# Neural-network predictions for real and hypothetical materials

crystal; symmetry; functional; lowest plasmon [eV]
PdB; P21/m; ML-DFT (r2SCAN); 19.0